| Formula | Symmetry | Functional | Remark | Predicted band gap E_g [eV] |
|---|---|---|---|---|
| Bi1 K1 Mo1 O8 W1 | No. 82 | ML-hybrid DFT (HSE06) | - | 4.10 |
| BaAuF3 | P21/c | ML-hybrid DFT (HSE06) | - | 3.28 |
| TmN | Fm-3m | ML-hybrid DFT (HSE06) | 4f levels left out | 0.95 |
| Ag1 Cu2 S2 Ta1 Te2 | No. 16 | an ML model of an optimally tuned hybrid with spin-orbit coupling | - | 2.21 |
| Br3 Cl21 Pt4 Rb8 | No. 14 | ML-hybrid DFT (HSE06) | - | 2.85 |
| disilicon dinitride oxide | No. 60 | ML-hybrid DFT (HSE06) | - | 6.63 |
| Cs2 Ge1 Sn1 Te4 | No. 62 | ML-hybrid DFT (HSE06) | - | 1.56 |
| Hf2 S1 Sb1 Te3 | No. 10 | ML-hybrid DFT (HSE06) | - | 0.00 |
| Cr2 Mn3 Te8 | No. 164 | ML-hybrid DFT (HSE06) | - | 0.00 |
| Ag1 F2 Mo1 O4 P1 | No. 2 | ML-hybrid DFT (HSE06) | - | 2.02 |
| Ca3 Mn3 O8 Pt1 | No. 166 | ML-hybrid DFT (HSE06) | - | 2.79 |
| Y6GeS2Se3 | C2/m | ML-hybrid DFT (HSE06) | - | 0.00 |
| ZnAl2SnO5 | I4mm | ML-hybrid DFT (HSE06) | - | 3.05 |
| NiPtO3 | P-1 | ML-hybrid DFT (HSE06) | - | 2.98 |
| Br4 Cl3 Ni3 Te1 | No. 1 | ML-hybrid DFT (HSE06) | - | 1.55 |
| Cs2 Lu5 Na3 O10 | No. 166 | ML-hybrid DFT (HSE06) | - | 4.77 |
| Bi6 O12 Se1 | No. 2 | ML-hybrid DFT (HSE06) | - | 3.18 |
| C₉H₁₂Cl₂NO₄P | No. 2 | ML-hybrid DFT (HSE06) | - | 4.42 |
| vanadium(II) sulfide | No. 194 | ML-hybrid DFT (HSE06) | - | 2.60 |
| Ca1 Mn2 O4 | No. 141 | ML-hybrid DFT (HSE06) | - | 3.40 |
| cesium orthoborate | No. 176 | ML-DD-RSH-CAM with spin-orbit coupling | - | 5.88 |
| Cd1 Te2 Tl2 | No. 14 | ML-DD-r2SCANH with spin-orbit coupling | - | 1.33 |
| TlTiS3 | P-1 | ML-hybrid DFT (HSE06) | - | 1.19 |
| Bi1 In1 Te3 | No. 10 | ML-hybrid DFT (HSE06) | - | 0.27 |